Within ML-r2SCAN meta-GGA, zirconium platinum tin silicide (Zr2Pt3SnSi4) [P-4m2] is found to have a predicted energy gap of 0.00 eV. Within an ML model of a dielectric-dependent hybrid with spin–orbit coupling, the Y0.5La0.5ScO3–SrHf0.5Zr0.5O3 heterointerface, (001) orientation, at the in-plane lattice constant of Ba0.5Sr0.5Zr0.25Ti0.75O3 (remark: this method failed a lab check) is found to have a valence band offset E_v(first layer) − E_v(second layer) of 0.54 eV. Within ML-r2SCAN meta-GGA, amorphous Ga2O3-In2O3-ZnO (molar ratio 60.2:34:5.8) (remark: a learned potential made the glass) is found to have a static relative permittivity of 13.2. Within ML-HSE06 with spin–orbit coupling, the Ga0.9375Al0.0625Sb–In0.1875Al0.8125As0.375Sb0.625 heterointerface, (001) orientation, at the in-plane lattice constant of InP (remark: this method failed a lab check) is found to have a conduction band offset E_c(second layer) − E_c(first layer) of 0.01 eV. Pd7Se4(100) (P2_12_12) deposited on barium oxide (100) (Fm-3m) was studied in ML-r2SCAN+rVV10 with HSE06 band edges (remark: this method failed a lab check), where its Schottky barrier to the conduction band equals 1.59 eV. LiCdVO4 [Cmcm] was studied in ML-r2SCAN+U, where its electron band mass equals 3.4 m_e. Within ML-r2SCAN meta-GGA, the gadolinium monosilicide/germanium(110) contact is found to have an interfacial energy per unit area (γ_int) of -0.20 J m⁻². Within ML-r2SCAN+U, CrCoO4H2 [R-3m] is found to have a predicted energy gap of 2.26 eV. Within ML-r2SCAN+rVV10, amorphous P2O5–TeO2–SiO2 (41.8 mol% P2O5, 34 mol% TeO2, 24.1 mol% SiO2) (remark: a learned potential made the glass) is found to have a volumetric mass density of 3.49 g/cm^3. Within an ML model of a dielectric-dependent hybrid with spin–orbit coupling, β-Al1.25Ga0.75O3/β-Al0.75In0.5Ga0.75O3 on β-Al0.25Ga1.75O3(−201) (remark: this method failed a lab check) is found to have a valence band offset E_v(first layer) − E_v(second layer) of -0.59 eV. K0.5Na0.5NbO3/YInO3 on CaZrO3(001) was studied in an ML model of a dielectric-dependent hybrid with spin–orbit coupling (remark: this method failed a lab check), where its valence band offset E_v(first layer) − E_v(second layer) equals 0.03 eV. Within ML-r2SCAN meta-GGA, a (110)-oriented surface of yttrium cobalt indium carbide (Y2CoInC) [P4/mmm] is found to have a γ_surf of 1.51 J m⁻². Within an ML model of a dielectric-dependent hybrid with spin–orbit coupling, β-Al0.25In0.25Ga1.5O3/β-AlIn0.25Ga0.75O3 on β-In0.25Ga1.75O3(010) (remark: this method failed a lab check) is found to have a valence band offset E_v(first layer) − E_v(second layer) of 0.09 eV. Within ML-r2SCAN+rVV10, Y6Al2SiBi2Te6S12 [Pm] is found to have a G of 19.0 GPa. crystalline TaTc/amorphous alumina, with 2 interfacial O atoms per nm² was studied in ML-r2SCAN meta-GGA (remark: a learned potential made the glass), where its rigid work of separation equals 2.44 J m⁻². AuCu3 on BeTe(001) was studied in ML-r2SCAN meta-GGA, where its interfacial energy per unit area (γ_int) equals 1.00 J m⁻². Within ML-r2SCAN meta-GGA, Li12K3NaSi4O16 [Pm] is found to have a G of 43.0 GPa. Within ML-r2SCAN meta-GGA, the NbRh/silicon(100) contact, with Ge segregation is found to have an interfacial energy per unit area (γ_int) of -0.08 J m⁻². amorphous Ta0.56Si0.44O1.66N0.41 was studied in an ML model of a learned potential, where its volumetric mass density equals 5.23 g/cm^3. Within ML-r2SCAN+rVV10, amorphous Sb18Se49Te33 (remark: a learned potential made the glass) is found to have a tensile modulus of 18.6 GPa. In3YSe2S4 [P2_12_12_1] was studied in ML-HSE06 hybrid DFT, where its predicted energy gap equals 2.17 eV. A (0001)-oriented surface of Mg-Y-Cu compound MgY10Cu7 [P31m] was studied in ML-r2SCAN meta-GGA, where its DFT-r2SCAN adsorption energy of atomic oxygen equals -3.44 eV. Within ML-r2SCAN meta-GGA, dicalcium pyrophosphate [I-42m] is found to have an isotopically pure average lattice thermal conductivity at 300 K (r2SCAN, BTE) of 2.44 W/(m·K). Within ML-HSE06 hybrid DFT, Li on Ca's site in Ca2TiO4 [Pnma] (remark: further charges may be stable) is found to have a (+1/0) level relative to the valence band maximum of 0.33 eV. Within ML-r2SCAN+rVV10, amorphous Ge13Te17Se18S52 (at.%) (remark: a learned potential made the glass) is found to have an energy of formation of -0.03 eV per atom. Within an ML model of a learned potential, amorphous Sc0.65Si0.35O1.39N0.19 is found to have a volumetric mass density of 3.39 g/cm^3. Within ML-r2SCAN meta-GGA, the La-Cu-Zn compound La2CuZn2 [C2/m] is found to have a G of 13.7 GPa. Within ML-r2SCAN meta-GGA, GaCuSeS [Pmm2] is found to have a hole eff. mass of 0.57 m_e. Within ML-HSE06 with spin–orbit coupling, In0.5Ga0.5As0.25P0.75/MgS0.1875Se0.8125 on Ge(110) (remark: this method failed a lab check) is found to have a valence band offset E_v(first layer) − E_v(second layer) of 1.59 eV. NaNi12Ge4Te8 [P-6m2] was studied in ML-r2SCAN+rVV10, where its predicted energy gap equals 0.00 eV. Within ML-r2SCAN meta-GGA, CdBiO2Cl(101) [P2_1/m] is found to have a γ_surf of 0.41 J m⁻². Within ML-r2SCAN meta-GGA, a (111)-oriented surface of gadolinium magnesium nickel oxide (Gd4Mg3NiO14) [P2_1] is found to have an IP of 5.86 eV.